Surrogate-model predictions (not calculations)

## C4 Co1 (Fmmm)
ML-r2SCAN+rVV10 results
interband ε2 at 0.75 eV: 19